Surrogate-model predictions

Crystal & Symmetry & System & Functional & Result \\
\hline
rutile GeO$_{2}$ & P4$_{2}$/mnm, no. 136 & Na on the Ge site neighboring Sb on the Ge site & ML-predicted HSE06 & binding energy E$_{b}$ (neutral defects, energy released on pairing) 3.62 eV \\
α-Al$_{2}$O$_{3}$ & R$\bar{3}$c, no. 167 & C on the O site neighboring Be at an interstitial site & estimated HSE06 & binding energy E$_{b}$ (Fermi level at the conduction band minimum, energy released on pairing) 0.78 eV \\
A-La$_{2}$O$_{3}$ & - & Sn on the La site neighboring Na at an interstitial site & ML-HSE06 & binding energy E$_{b}$ (Sn$_\text{La}$′ + Na$_\text{i}^{•}$ -> (Sn$_\text{La}$-Na$_\text{i}$)$^{×}$, energy released on pairing) 0.44 eV \\
fluorite-type CaF$_{2}$ & - & N–vacancy pair moving on the F sublattice, q = -1 & ML-HSE06 & migration barrier 1.5 eV \\